According to ML-r²SCAN+rVV10 shifted to the HSE06 gap, Sr7H6N4O4 (P-1) has an α_direct at λ = 589 nm of 0.0 per μm.